formula	symmetry	functional	room-temperature resistivity [uOhm cm]
Rh2Be3Si	R3m	ML-DFT (r2SCAN)	24.1
Ca8MgGa2	Pbcn	ML-DFT (r2SCAN)	78
Al2V2CuNi	No. 99	ML-DFT (r2SCAN)	30.1
Ta3Ru2	P4/nmm	ML-DFT (r2SCAN)	33.4